Tl3Hf/amorphous HfO2 stack | ML-r2SCAN meta-GGA (remark: a learned potential made the glass) | unrelaxed work of separation 1.19 J/m^2
Ru3Tl/amorphous HfO2 stack | ML-r2SCAN meta-GGA (remark: a learned potential made the glass) | unrelaxed work of separation 0.58 J/m^2
Ru3Sr on amorphous HfSiO4 | ML-r2SCAN meta-GGA (remark: a learned potential made the glass) | unrelaxed work of separation 1.79 J/m^2
Fe3Nb/amorphous SiO2 stack | ML-r2SCAN meta-GGA (remark: a learned potential made the glass) | unrelaxed work of separation 1.89 J/m^2
crystalline OsRu/amorphous HfO2 stack | ML-r2SCAN meta-GGA (remark: a learned potential made the glass) | unrelaxed work of separation 1.62 J/m^2
CaZr/amorphous HfO2 stack, interfacial oxygen 7 nm⁻² | ML-r2SCAN meta-GGA (remark: a learned potential made the glass) | unrelaxed work of separation 3.16 J/m^2
Mo3La/amorphous Al2O3 stack, interfacial oxygen 4.5 nm⁻² | ML-r2SCAN meta-GGA (remark: a learned potential made the glass) | unrelaxed work of separation 2.51 J/m^2
crystalline OsTa/amorphous ZrO2 stack | ML-r2SCAN meta-GGA (remark: a learned potential made the glass) | unrelaxed work of separation 3.96 J/m^2
crystalline HfAlN2/amorphous Al2O3 stack | ML-r2SCAN meta-GGA (remark: a learned potential made the glass) | unrelaxed work of separation 2.59 J/m^2
FeNi/amorphous HfO2 stack | ML-r2SCAN meta-GGA (remark: a learned potential made the glass) | unrelaxed work of separation 2.00 J/m^2
Cr3Ru/amorphous HfO2 stack | ML-r2SCAN meta-GGA (remark: a learned potential made the glass) | unrelaxed work of separation 2.88 J/m^2
crystalline MoTiRu2/amorphous HfO2 stack, interfacial oxygen 4.5 nm⁻² | ML-r2SCAN meta-GGA (remark: a learned potential made the glass) | unrelaxed work of separation 3.29 J/m^2